Surrogate-model predictions

ML-HSE06 run on HfO2 in No. 29, Ta_Hf-In_Hf pair (remark: shallow levels aren't counted) finished: transition level above valence band (+2/+1) = 0.33 eV
ML-predicted HSE06 run on cubic GaAs, Li_i-Sc_Ga pair finished: binding energy (positive if they attract) (Sc_Ga(0) + Li_i(+1) → Sc_Ga–Li_i(+1)) = 0.07 eV
ML-estimated HSE06 run on wurtzite BeO, vacancy-assisted diffusion of substitutional S on O sites, doubly negative finished: migration barrier = 5.64 eV
ML-HSE06 run on 2H-MoS2 in No. 194, Cu_i-C_S pair finished: binding energy (positive if they attract) (C_S(-1) + Cu_i(+1) → C_S–Cu_i(0)) = 1.28 eV